Throughout this document, values are a machine-learned model's estimates of what the named functional would produce, not calculations or measurements. Some random noise has been added.

The ML-estimated r2SCAN+rVV10 relaxed adhesion energy (work per area to split the interface, minimized over which surface keeps the impurity) for the Ag (001)-on-Ta2B (101) interface carrying Ti at 4.6 atoms per nm² (remark: this method has passed no lab check, and failed one on pairs that react) is 2.8 J/m2.
Evaluating the impurity-modified work of separation for the In (101)/Ta2O5 (111) stack with 1.0e15 F atoms per square centimetre between the layers (remark: not checked against measurements) with ML-estimated r²SCAN gives 1.0 J/m2.
Within the ML-estimated r2SCAN+rVV10 approximation, the relaxed separation work for a layer of Ni (111) on a substrate of Hf-terminated SrHfO3 (010) with 5.0 atoms of S per square nanometre sandwiched between them (remark: this method failed a lab check: a work of adhesion's change between two substrates) takes the value about 0.6 J/m2.
As for the Zn (0001)/Ta2C (01-12) interface after the addition of 1.1e15 Cl atoms per square centimetre (remark: this method has passed no lab check, and failed one on pairs that react), the work of separation with ML-estimated r2SCAN+rVV10 comes out at about 0.4 J/m2.
With exchange and correlation described by ML-estimated r²SCAN, the relaxed work of separation (impurity left on the energetically preferred surface) for the interface between Bi (0001) and bixbyite-type In2O3 (110) containing 1.2e15 atoms/cm² of Si (remark: not checked against measurements) is 0.3 J/m2.
Density functional theory with ML-estimated r²SCAN puts the work of separation for In (101)/B-terminated MgB2 (0001) with 0.38 ML of F between film and substrate (remark: not checked against measurements) at 1.3 J/m2.
The ML-estimated r2SCAN+rVV10 functional places the relaxed separation work (lower of the values for leaving the impurity on the film or on the substrate) for an interface holding 6.6 O atoms per square nanometre between Ag (111) and TiSi-terminated Ti5Si3 (10-11) (remark: this method has passed no lab check, and failed one on pairs that react) at 1.23 J/m2.
With exchange and correlation described by ML-estimated r²SCAN, the relaxed separation energy per unit area for the Rh (001)-on-LaPO4 (010) interface carrying S at a dose of 8.1e14 cm^-2 (remark: not checked against measurements) is 0.0 J/m2.
For a system consisting of the Sn (100)/α-cristobalite-type SiO2 (111) interface with 1.1e15 atoms/cm² of O (remark: this method failed a lab check: a work of adhesion's change between two substrates), the ML-estimated r2SCAN+rVV10 relaxed work of separation is 0.7 J/m2.
In this work, the relaxed work of separation (cost per unit area of detaching the film, with the impurity on the more favourable face) for an overlayer of Pb (111) on MgF2 (110) with S at 5.1 atoms per nm² at the buried interface (remark: not checked against measurements) at the ML-estimated r²SCAN level is 0.4 J/m2.
Our ML-estimated r2SCAN+rVV10 estimate of the work of separation (relaxed separated slabs minus the joined interface, per unit area, with the impurity on its preferred side) for NbN (110) coated with Cr (110), with 7.3e14 O atoms per square centimetre at the boundary (remark: this method has passed no lab check, and failed one on pairs that react) is 1.9 J/m2.
Checked the ML-estimated r2SCAN+rVV10 film-substrate work of separation (including relaxation, with the impurity remaining on the surface where it is more stable) for Au (001) on Si-terminated CoSi (111) with Mg at 0.44 monolayer coverage where the two meet (remark: this method has passed no lab check, and failed one on pairs that react) and got 2.7 J/m2.
What does ML-estimated r²SCAN give for the separation energy per unit area (after relaxation, impurity kept on the side that minimizes the energy) of W (110) on Nb2C (0001) with 7.1 atoms of F per square nanometre where the two meet (remark: not checked against measurements)? 1.2 J/m2.
For the relaxed separation work (lower of the values for leaving the impurity on the film or on the substrate) of Cr (110) bonded to rutile-type TiO2 (100) with 2.5e14 atoms/cm² of Cr in between (remark: not checked against measurements), ML-estimated r²SCAN yields 1.48 J/m2.
Checked the ML-estimated r2SCAN+rVV10 work of adhesion (energy per area to part the interface into relaxed surfaces, leaving the impurity where the energy is lower) for Zr-terminated Zr2SnC (0001) coated with Pb (111), with 4.4 atoms/nm² of Ti at the boundary (remark: this method has passed no lab check, and failed one on pairs that react) and got 3.0 J/m2.
This section concerns Re (0001) in contact with La2SiO5 (-101) across an interface containing 11.0 atoms of Cl per square nanometre (remark: not checked against measurements), whose relaxed separation energy per unit area in ML-estimated r²SCAN is about 0.2 J/m2.
For rock salt-type TaN (001) coated with Mo (110), with S at an areal density of 4.2 nm^-2 at the boundary (remark: not checked against measurements), we find the ML-estimated r²SCAN work of separation (relaxed, with the impurity staying on whichever surface gives the lower energy) to be 1.22 J/m2.
